Estimates, from a fitted model

For each compound: ML-estimated formation enthalpy [eV atom⁻¹]; ML-estimated thermal conductivity [W m⁻¹ K⁻¹]; ML-estimated bulk modulus B [GPa]; ML-estimated Debye temperature [K]; ML-estimated fusion temperature [kelvins]
AuTa, -0.13 36.5 210 260 2074
ZnP, -0.30 3.11 80 380 1174
Ba3Br2O2, -2.89 1.25 40 190 1389
InTeCl, -0.80 1.08 21 150 814
LiIO2F2, -1.52 0.86 26 260 580
tricopper silicide (Cu3Si), -0.09 84 140 390 1219
AgRb2Br3, -1.53 0.53 17 140 724
LaSi3, -0.51 18.6 79 410 1545
Fe1.52Ti0.48O3, -2.12 5.9 190 570 1783
NiSCl6O7, -0.50 1.78 15 200 379
Ni4Al6O13, -2.71 8.9 210 680 2102
Ce2Te, -1.12 3.60 46 180 1834
Tc2Nb, -0.13 13.2 280 320 2185
La3Si2Ir2Pt4, -1.02 5.9 150 230 1856
BiLaO3, -2.50 1.42 74 260 1631
Au4La, -0.54 29.4 110 150 1490